## Cs3BiO4 (space group No. 62)
ML-HSE06 results
estimated energy band gap: 3.39 eV

## CaYTi4N7 (space group No. 63)
ML-DD-r2SCANH with spin-orbit coupling results
estimated energy band gap: 0.96 eV

## Hf2ZrPd4Ag4 (space group No. 6)
ML-HSE06 results
estimated energy band gap: 0.00 eV

## Rb3H5P4O14 (space group C2/c)
ML-HSE06 results
estimated energy band gap: 7.32 eV

## Tl3Sc3PuS8 (space group No. 166)
ML-HSE06 results
estimated energy band gap: 1.12 eV

## Ti9Te2O24 (space group C2)
ML-HSE06 results
estimated energy band gap: 3.54 eV

## double perovskite LiLa2SbO6
ML-HSE06 results
estimated energy band gap: 5.93 eV

## PbAuLuO4 (space group No. 13)
ML-HSE06 results
estimated energy band gap: 2.26 eV

## Zn11CaO12 (space group P-3m1)
ML-HSE06 results
estimated energy band gap: 2.48 eV

## Cs2Cr5Se8S8 (space group No. 5)
ML-HSE06 results
estimated energy band gap: 1.74 eV

## La2Mg3CrCu2O10 (space group P-1)
ML-HSE06 results
estimated energy band gap: 1.77 eV

## Pr3NbO4I6 (space group P63/m)
ML-HSE06 results
remark: 4f levels left out
estimated energy band gap: 2.11 eV

## NdBiTe2O8 (space group No. 9)
ML-HSE06 results
remark: 4f levels left out
estimated energy band gap: 3.93 eV

## lithium calcium phosphate (space group No. 121)
ML-HSE06 results
estimated energy band gap: 7.58 eV

## HgB2Se2 (space group P-3m1)
ML-HSE06 results
estimated energy band gap: 0.15 eV

## BaNiZr2N4 (space group No. 63)
ML-HSE06 results
estimated energy band gap: 0.06 eV

## LaVN3 (space group No. 12)
ML-HSE06 results
estimated energy band gap: 1.43 eV

## Ba3LaBC25F5 (space group No. 143)
ML-HSE06 results
estimated energy band gap: 0.00 eV

## Li3CeBi2S6 (space group No. 12)
ML-HSE06 results
estimated energy band gap: 2.58 eV

## NiCl (space group No. 166)
ML-HSE06 results
estimated energy band gap: 0.68 eV

## CdTa(AlF4)F6 (space group No. 14)
ML-HSE06 results
estimated energy band gap: 7.86 eV

## CuCdCr4S8 (space group No. 164)
ML-HSE06 results
estimated energy band gap: 0.00 eV

## BaAcGe3 (space group No. 122)
ML-HSE06 results
estimated energy band gap: 0.00 eV

## chromium diarsenide (space group No. 12)
ML-HSE06 results
estimated energy band gap: 0.00 eV